Neural-network predictions for real and hypothetical materials (not simulated directly):

We ran ML-r2SCAN meta-GGA on CdPd2InZn (P4/nmm) and found that its interband ε$_{2}$ at 3 eV is 8.2.